Rough figures, taken from calculations and perturbed at random

| compound | space group | system | method | remark | result |
|---|---|---|---|---|---|
| polar orthorhombic HfO2 | Pca21 | complex of a Ti_Hf substitution and a vacancy on the O site | approximate HSE06 | - | -2/-4 charge-state transition energy above the VBM 5.54 eV |
| SiC | F-43m | Ru in interstitial configuration with charge +2, 3C | approximate HSE06 | - | energy barrier for diffusion (excluding formation) (in all three dimensions) 3.16 eV |
| wurtzite ZnO | - | Al_Zn-Cl_O complex | approximate HSE06 | - | neutral complex dissociation energy -0.85 eV |
| GaN | P63mc | -3 state of Fe_Ga with a neighbouring V_Ga, wurtzite, unpaired electrons: 5 | approximate r2SCAN | - | energy barrier for diffusion (excluding formation) (within the (0 0 1) plane) 1.66 eV |
| rock-salt MgO | - | nearest-neighbour configuration of the Ga_Mg substitutional defect and the Ga-on-Mg substitution | approximate HSE06 | - | reaction energy gain for Ga_Mg(-1) + Ga_Mg(+1) → Ga_Mg–Ga_Mg(0) 0.4 eV |
| monoclinic ZrO2 | P21/c | La atom occupying a Zr site next to an Y_Zr substitution | approximate HSE06 | the host may rearrange around La_Zr–Y_Zr(+2); the host may rearrange around La_Zr(+1); the host may rearrange around Y_Zr(+1) | binding energy associated with La_Zr(+1) + Y_Zr(+1) → La_Zr–Y_Zr(+2) 0.98 eV |
| bixbyite In2O3 | - | nearest-neighbour configuration of the Sn_In substitutional defect and Sn occupying one In site | approximate HSE06 | - | fixed-charge binding energy for Sn_In(+1) + Sn_In(+1) → Sn_In–Sn_In(+2) -0.15 eV |
| theta-Al2O3 | - | nearest-neighbor pair of an O vacancy and a Hf_Al substitution | approximate HSE06 | at or just beyond a band edge in HSE06 | -1/-3 level below the conduction band minimum 0.23 eV |